Formula & Symmetry & Case & Theory & Remark & Result \\
\hline
La₆BiP₂Se₃ & C2/m, #12 & - & ML-r2SCAN+rVV10 & - & mean phonon frequency 131 cm-1 \\
LaSF₆ & C2/m, #12 & - & ML-r2SCAN+U & - & predicted gap slope with log volume -0.35 eV \\
SrRh₂As₂ & I4/mmm, #139 & (0 0 1) surface & ML-r2SCAN & - & tensile surface stress averaged over directions 0.74 N/m \\
Ca₂N₂I & C2/c, #15 & - & ML-r2SCAN shifted to the HSE06 gap & - & direct absorption at 589 nm 23.2 per μm \\
ZnLu2Se2S2 & C2 & - & ML-r2SCAN & - & gap slope with pressure -53 meV/GPa \\
Mg₅Au₄Ta₄ & I4/m, #87 & - & ML-r2SCAN & - & interband ε2 (2 eV) 23.5 \\
La₂Y₃Mn & R-3m, #166 & - & ML-r2SCAN & - & width of hyperbolic range 0.000 eV \\
MnGe₂At₆ & P-31m, #162 & - & ML-r2SCAN+U+rVV10 & - & hole mass (along c) 1.32 m_e \\
BZO & Pm-3m, #221 & F dopant on an O site & ML-r2SCAN with HSE06 band edges & further charges may be stable & transition level below conduction band (+1/0) 0.00 eV \\
Y₈In₅Ag₃Au & P-4, #81 & - & ML-r2SCAN & - & density 6.99 g/cm³ \\
Pt(111)/Tl₂PtCl₆(111) stack & - & - & ML-r2SCAN+rVV10 & - & interface dipole 0.46 eV \\
Rb₂Si₂S₅ & C2/c, #15 & at 300 K & ML-r2SCAN+rVV10 & - & tunnelling percent of conductivity 32.1 \\